# Properties predicted by machine learning for possibly hypothetical materials (not simulated directly)

| formula | symmetry | functional | optical dielectric constant (imaginary part, 633 nm) |
|---|---|---|---|
| GdNb2Al20V3Fe3 | R3m | ML-r2SCAN | 26.0 |
| CaCu2 | C2/m | ML-r2SCAN | 11.0 |
| Mg3Ir2Sn4 | C2/m | ML-r2SCAN | 18.9 |
| MnCr5 | P-62m | ML-r2SCAN | 22.1 |
| Hf3Sc9Hg5Pt2N15 | Cc | ML-r2SCAN | 8.6 |
| Ca2IrAgAs | P4/mmm | ML-r2SCAN | 13.3 |
| Y3Rh9GeB2 | P-3m1 | ML-r2SCAN | 28.7 |
| PdAgAu2 | Fm-3m | ML-r2SCAN | 13.1 |
| U2Zn3Ru3O8 | P63/mmc | ML-r2SCAN | 7.2 |
| Mg4Pt2In | P63/mmc | ML-r2SCAN | 15.5 |
| AgGaGe | P63mc | ML-r2SCAN | 28.5 |
| LaCoAs2 | P-1 | ML-r2SCAN+rVV10 | 16.1 |
| Ba2Au3Fe5 | Ibam | ML-r2SCAN | 15.7 |
| Ti3Ta4Au | P4/mmm | ML-r2SCAN | 17.3 |
| Y3Ag2Ga | F-43m | ML-r2SCAN | 14.3 |
| TaIr | C2 | ML-r2SCAN | 24.8 |